These calculated values have been blurred a little, so none is exact.

The predicted CBM of the top layer relative to the bottom layer for Mo0.25W0.75S2 on PtTeS, using approximate r2SCAN+rVV10 with HSE06 band edges, is about 1.2 eV.
The approximate r2SCAN data give the transition level (+/-) above Ev for the O_i–Zr_Y center in C-type Y2O3 as about 1.19 eV.
For the palladium–vacancy pair moving on the tungsten sublattice in W, the approximate r2SCAN maximum E_saddle among steps that move the dopant is about 1.07 eV.
If approximate r2SCAN+rVV10 with HSE06 band edges is used for the cubic germanium telluride (100)/MgRh2O4 (100) interface, the resulting VBM of the film relative to the substrate is about 1.21 eV.
For a PtSSe/MoxW1−xS2 (x = 0.5) heterobilayer, the approximate r2SCAN+rVV10 with HSE06 band edges CBM of the top layer relative to the bottom layer is about -0.34 eV.
Method: approximate HSE06; property: pairing energy (energy cost of separating the pair) for neutral pair from neutral constituents; structure: the V_Ga–Zn_Ga center in GaN (remark: Zn_Ga–v_Ga(0) can rearrange into a lower defect; the host may rearrange around Zn_Ga–v_Ga(0); Zn_Ga–v_Ga can rearrange into a lower defect); value: about 1.01 eV.
The approximate r2SCAN+rVV10 with HSE06 band edges functional places the CBM of the top layer relative to the bottom layer for a WSi2N4/MoTeS heterobilayer at about 2.0 eV.
Approximate r2SCAN migration energy for two-dimensional diffusion in the (0 0 1) plane for palladium hopping between interstitial positions in hexagonal La2O3 (doubly positive): 0.96 eV.
